Estimates, from a fitted model

For each compound: ML-estimated atomic volume [Å^3]; ML-estimated highest phonon frequency [cm-1]; ML-estimated Debye characteristic temperature [K]
SbHSe₆F₆ is 20 1114 160
GeAu₂O₃F₂ is 13.8 816 230
Re₂Ba₂S₃O₁₂ [P2₁3] is 14.6 1098 280
YbBiPd is 24 146 170
CaTb₃Mn₉ is 18.5 269 290
CaSi3 is 18.8 423 510
Al₄CBr₆O is 28 1014 180
BaMoSeO6 is 15.4 968 270
KFeCuAs₂O₈ is 13.5 957 360
SrS₂V₄ is 16.4 391 380
GaMoO₄ is 11.1 856 590
ScCdInMoO7 is 13.5 873 360
HS₃C is 18.5 2356 210
Ge₃O₁₆Zn₁₀ [R3̄m] is 12.1 785 420
Y₂CoS₄ is 22 359 320
Cu₂H₉C₂I₃O₆ is 13.8 3606 210